Surrogate-model predictions

Q: What does ML-estimated r2SCAN+rVV10 give for P63/mmc Nb2AlC(0001) on F-43m AlAs(111)B (remark: this method failed a lab check: work of separation)?
A: The work per unit area to separate the interface into two free surfaces is 3.52 J/m2.

Task: estimate the ML-estimated r2SCAN+rVV10 result for a WC-type ZrTe(10-10)/tetragonal Cu2CdSnS4(001) junction (remark: this method failed a lab check: work of separation).
Answer: work per unit area to separate the interface into two free surfaces 0.53 J/m2